Estimated by a model fitted to DFT

Pm-3m Ti3AlN(110) on Cmme Pb2OClF(010) by surrogate r2SCAN+rVV10 (remark: this method failed a lab check: work of separation) => work of separation W_sep 1.4 J/m2
cubic Pd(111) covered by cubic Nb3Ge(110) by surrogate r2SCAN+rVV10 => work of separation W_sep 5.14 J/m2